These calculated values have been blurred a little, so none is exact

[approximate HSE06] monoclinic HfO2 [P21/c], extra, interstitial F atom paired with a H interstitial (remark: F_i–H_i can rearrange into a lower defect; the host may rearrange around F_i(0); F_i can rearrange into a lower defect): neutral binding energy = 4.61 eV